Machine-learning estimates, not calculations

estimated r2SCAN gives Cu on interstitial sites carrying total charge +2 in BeO (wurtzite) a diffusion barrier of 0.95 eV.

ML-estimated HSE06 gives the I_S-Mg_Mo pair in bulk 2H-MoS2 a neutral binding energy of 2.17 eV.

ML-HSE06 gives the Y-on-Ga substitution with the K-on-Ga substitution as its nearest neighbour in wurtzite GaN a binding energy, neutral complex from neutral partners of 0.23 eV.

ML-HSE06 gives carbon on the oxygen site next to an extra, interstitial fluorine atom in θ-Al2O3 (space group C2/m) (remark: shallow levels aren't counted) a transition level above valence band (-2/-3) of 5.27 eV.

ML-predicted HSE06 gives one Ca atom in place of a host Al atom with interstitial Cr as its nearest neighbour in wurtzite AlN a binding energy (Fermi level at the conduction band's bottom) of 0.26 eV.

surrogate HSE06 predicts that Be on Si's site next to interstitial Mn in β-Si3N4 (remark: shallow levels aren't counted) has a thermodynamic charge transition level (-1/-2) from the valence band of 4.8 eV.

ML-estimated r2SCAN gives mobile interstitial Ti carrying total charge +2 in ZnSe (space group F-43m) (zinc-blende) an energy barrier for diffusion (excluding formation) of 1.21 eV.

estimated HSE06 gives the Mn_In-N_O complex in cubic In2O3 (remark: shallow levels aren't counted) a thermodynamic +1/0 level above the valence band of 1.76 eV.